## BaLaCoPO7 [P-1]
ML-r2SCAN+U results
bulk modulus B0: 79 GPa

## Rh9Te2 [P-31m], (21-31) surface
ML-r²SCAN results
surface energy σ: 1.35 J m-2

## film of CuAu(101) on ZrO2(100) (polar orthorhombic hafnia structure)
ML-r2SCAN+rVV10 with HSE06 band edges results
n-type SBH: 1.53 eV

## body-centered cubic Ti, dilute limit of S doping
ML-r²SCAN results
heat of solution with respect to the pure elemental solute: -1.65 eV

## a-Ga0.32Sb0.12S0.56
an ML model of a learned potential results
density (d): 3.70 g/cc

## NaInSeS [P3m1], N on S's site
ML-HSE results
remark: further charges may be stable
ε(0/−) − Ev: 0.87 eV

## Mn [I-43m, #217], dilute limit of W doping
ML-r²SCAN results
heat of solution with respect to the pure elemental solute: 0.30 eV

## O6SiSrTe [P-31c, #163]
ML-HSE results
predicted VBM–CBM gap: 5.56 eV

## Ba5Pd19SSe12(110) surface [P4_2/mmc, #131]
an ML model of the study of adsorption in HSE06 (starting from r2SCAN's structures) results
DFT-HSE06 adsorption energy of atomic fluorine: -0.38 eV

## ordered Cd0.5Zn0.5Se [P-4m2, #115], In_{Cd} defect
ML-DD-RSH-CAM results
remark: further charges may be stable
ε(+/0) − Ev: 2.39 eV

## Mg2SrTe3 [P-3m1, #164], Al_{Mg} defect
ML-DD-RSH-CAM results
remark: further charges may be stable
ε(+/0) − Ev: 1.66 eV

## C10H8O4 [C2/c, #15]
ML-HSE results
predicted VBM–CBM gap: 3.84 eV

## Mo2O9Zn3 [P2_1/m, #11], O_{i} defect
ML-r2SCAN with HSE06 band edges results
remark: further charges may be stable
ε(0/−) − Ev: 2.25 eV

## YAu deposited on F-terminated diamond(110)
ML-r2SCAN with HSE06 band edges results
remark: this method failed a lab check
n-type SBH: 0.68 eV

## Hf5Si3 on F-terminated diamond(110)
ML-r²SCAN results
interfacial energy per unit area (γ_int): -3.38 J m-2

## CuMnPd2 [I4/mmm, #139]
ML-PBEsol with spin–orbit coupling results
intrinsic resistivity at 300 K: 9.0 micro-ohm cm

## MnSe16VW6 [Amm2, #38]
ML-r2SCAN+rVV10 results
Tr(κL)/3 of the isotopically pure material at 300 K (BTE, r2SCAN functional): 24.1 W/m-K

## BaO2(001)/Cu2ZnSnS4(001) heterostructure, lattice match 3
ML-r2SCAN+rVV10 with HSE06 band edges results
barrier height for holes going from BaO2 to Cu2ZnSnS4: -1.29 eV

## cubic OSZr
an ML model of an optimally tuned hybrid with spin-orbit coupling results
predicted VBM–CBM gap: 3.76 eV

## Ag0.37In0.28As0.11Sb0.24 metallic glass
ML-r2SCAN with HSE06's shift results
remark: a learned potential made the glass; this method failed a lab check
predicted Eg (Tauc): 0.71 eV

## FeInMg3N4 [P-1, #2]
ML-r²SCAN results
heat of formation: -0.52 eV per atom

## Cu4SbSiZn2 [C2, #5]
ML-r²SCAN results
heat of formation: 0.03 eV per atom

## Cu2GeHfP(100) surface [I4mm, #107]
ML-BEEF-vdW, on RPBE's structures results
adsorption energy ΔE_H calculated with the BEEF-vdW functional: -0.39 eV

## a-La0.45Si0.19Zr0.19Ti0.17O1.78
ML-r2SCAN+rVV10 results
remark: a learned potential made the glass
mass per unit volume: 5.15 g/cc